# Estimates from a network trained on simulations for possibly hypothetical materials

When HgAlW₂O₈ (C2/c) is calculated with ML-r2SCAN shifted to the HSE06 gap, the birefringence (λ = 589 nm) is 0.3.
When O₄H₃Cl₃N₂ (P1̄) is calculated with ML-r2SCAN+rVV10 shifted to the HSE06 gap, the birefringence (λ = 589 nm) is 0.5.
We ran ML-r2SCAN+rVV10 shifted to the HSE06 gap on Y₂SbO₅ (C2) and found that its birefringence (λ = 589 nm) is 0.10.
We ran ML-r2SCAN+U shifted to the HSE06 gap on Cr(Te₂O₅)(HTeO₃) (P2₁/c) and found that its birefringence (λ = 589 nm) is 0.09.
We ran ML-r2SCAN+U shifted to the HSE06 gap on NiZn₂F₆ (P4₂/mnm) and found that its birefringence (λ = 589 nm) is 0.022.
We ran ML-r2SCAN+rVV10 shifted to the HSE06 gap on Cs2AsS3 (P2221) and found that its birefringence (λ = 589 nm) is 0.13.
When MgBi₂PtO₆ (R3) is calculated with ML-r2SCAN shifted to the HSE06 gap, the birefringence (λ = 589 nm) is 0.08.
We ran ML-r2SCAN+rVV10 shifted to the HSE06 gap on Sb₃PTe₆ (Cmc2₁) and found that its birefringence (λ = 589 nm) is 1.0.
When KCaNpBr₆ (P3̄1c) is calculated with ML-r2SCAN+rVV10 shifted to the HSE06 gap, the birefringence (λ = 589 nm) is 0.03.
When Er₂InNpBr₈ (P2/m) is calculated with ML-r2SCAN+rVV10 shifted to the HSE06 gap, the birefringence (λ = 589 nm) is 0.12.
We ran ML-r2SCAN+rVV10 shifted to the HSE06 gap on ordered K₃OI₀.₅Br₀.₅ (P4/mmm) and found that its birefringence (λ = 589 nm) is 0.019.
We ran ML-r2SCAN shifted to the HSE06 gap on NaCuHfSe₃ (Pnma) and found that its birefringence (λ = 589 nm) is 0.6.
We ran ML-r2SCAN shifted to the HSE06 gap on Ba₃O₂(TaO₄) (Cmc2₁) and found that its birefringence (λ = 589 nm) is 1.0.
When C₈H₆ClBr (P3̄m1) is calculated with ML-r2SCAN+rVV10 shifted to the HSE06 gap, the birefringence (λ = 589 nm) is 0.4.
When ordered Mg₀.₅Zn₀.₅S (P1) is calculated with ML-r2SCAN shifted to the HSE06 gap, the birefringence (λ = 589 nm) is 0.019.
We ran ML-r2SCAN shifted to the HSE06 gap on Ag₃ThF₇ (Cm) and found that its birefringence (λ = 589 nm) is 0.024.
When Ra₆Na₃BiSb₄ (I4̄2d) is calculated with ML-r2SCAN+rVV10 shifted to the HSE06 gap, the birefringence (λ = 589 nm) is 0.18.
When Na₂Ca₃Cl₈ (R3̄m) is calculated with ML-r2SCAN shifted to the HSE06 gap, the birefringence (λ = 589 nm) is 0.014.
We ran ML-r2SCAN shifted to the HSE06 gap on ordered Cs₁.₅K₀.₅SeO₃ (P3̄m1) and found that its birefringence (λ = 589 nm) is 0.09.
We ran ML-r2SCAN+rVV10 shifted to the HSE06 gap on Be₂P₂Te₆ (R3̄) and found that its birefringence (λ = 589 nm) is 1.1.
We ran ML-r2SCAN+rVV10 shifted to the HSE06 gap on C12H8Br2O4Ca (Fdd2) and found that its birefringence (λ = 589 nm) is 0.3.
We ran ML-r2SCAN+rVV10 shifted to the HSE06 gap on Fr₃Rb₂KAs₂ (P3m1) and found that its birefringence (λ = 589 nm) is 0.3.
When SrTa₂Se₈ (P4̄2₁m) is calculated with ML-r2SCAN+rVV10 shifted to the HSE06 gap, the birefringence (λ = 589 nm) is 0.5.
When Sr₆AlN₅ (P6₃/mcm) is calculated with ML-r2SCAN shifted to the HSE06 gap, the birefringence (λ = 589 nm) is 0.21.